Estimates, from a fitted model

ML-estimated formation enthalpy [eV per atom]
I4/mmm Al0.98Bi0.02 = -0.04
Mo2F5 = -2.44
K2Ce2Te5 = -1.47
PrZn2 (Imma, No. 74) = -0.40
Ir0.83Ti0.17O2 = -1.22
CoH4Br2O2 = -0.94
Ti5Pb3 = -0.27
NaCa10W3N13 = -1.12